Rough figures, taken from calculations and perturbed at random

Compound; Space group; Case; Functional; Remark; Result
rock-salt magnesia; -; oxygen vacancy defect adjacent to a substitutional nitrogen impurity at the oxygen site; approximate HSE06 hybrid DFT; -; transition level above valence band (+2/+1) 1.62 eV
α-aluminium oxide; -; substitutional zirconium impurity at the aluminum site adjacent to a substitutional chlorine impurity at the oxygen site; approximate HSE06 hybrid DFT; "Cl_O–Zr_Al(-1) has rearranged away from the named sites; the host may rearrange around Cl_O–Zr_Al(-1); Cl_O–Zr_Al(-2) has rearranged away from the named sites; the host may rearrange around Cl_O–Zr_Al(-2)"; transition level above valence band (-1/-2) 8.28 eV
4H-SiC; P63mc; Al on Si's site next to Si on C's site; approximate HSE06 hybrid DFT; -; transition level above valence band (0/-1) 1.54 eV
wurtzite GaN; P63mc; Ge on Ga's site next to a vacancy of N; approximate HSE06 hybrid DFT; -; transition level above valence band (+2/+1) 2.33 eV
ferroelectric orthorhombic hafnium dioxide; -; oxygen vacancy defect adjacent to a substitutional scandium impurity at the hafnium site; approximate HSE06 hybrid DFT; -; transition level above valence band (-1/-3) 5.89 eV
bixbyite yttrium(III) oxide; -; substitutional silicon impurity at the yttrium site adjacent to a substitutional nitrogen impurity at the oxygen site; approximate HSE06 hybrid DFT; -; transition level above valence band (+2/+1) 2.38 eV
monoclinic gallia; -; substitutional iron impurity at the gallium site adjacent to a substitutional calcium impurity at the gallium site; approximate HSE06 hybrid DFT; -; transition level above valence band (+1/0) 0.44 eV
low quartz (silicon dioxide); -; oxygen vacancy defect adjacent to a substitutional tin impurity at the silicon site; approximate HSE06 hybrid DFT; the host may rearrange around Sn_Si–v_O(-2); transition level above valence band (-1/-2) 6.93 eV
A-type lanthanum(III) oxide; -; oxygen vacancy defect adjacent to a substitutional yttrium impurity at the lanthanum site; approximate HSE06 hybrid DFT; -; transition level above valence band (+2/+1) 3.86 eV
BN; F-43m; C on B's site next to O on N's site; approximate HSE06 hybrid DFT; "C_B–O_N(-3) has rearranged away from the named sites; some electrons of C_B–O_N(-3) may be the host's own"; transition level above valence band (-1/-3) 5.46 eV
wurtzite AlN; P63mc; Be on Al's site; approximate HSE06 hybrid DFT; -; transition level above valence band (0/-1) 0.51 eV
ordered Hf0.5Zr0.5O2; Pc, monoclinic; substitutional scandium impurity at the hafnium site adjacent to a substitutional nitrogen impurity at the oxygen site, ordered alloy structure; approximate HSE06 hybrid DFT; -; transition level above valence band (+1/0) 2.02 eV
α-quartz GeO2; P3121; Hf on Ge's site next to P on Ge's site; approximate HSE06 hybrid DFT; the host may rearrange around Hf_Ge–P_Ge(-1); transition level above valence band (+1/-1) 5.47 eV
monoclinic ZrO2; P21/c; Ga on Zr's site next to Nb on Zr's site; approximate HSE06 hybrid DFT; -; transition level above valence band (+1/0) 0.11 eV
zircon-type hafnium orthosilicate; -; oxygen vacancy defect adjacent to a hafnium vacancy defect; approximate HSE06 hybrid DFT; "the host may rearrange around v_Hf–v_O(+3); v_Hf–v_O(+3) may not be converged; the host may rearrange around v_Hf–v_O(+2)"; transition level above valence band (+3/+2) 0.48 eV
bixbyite indium sesquioxide; -; native oxygen interstitial adjacent to a native oxygen interstitial; approximate HSE06 hybrid DFT; -; transition level above valence band (+1/0) 1.55 eV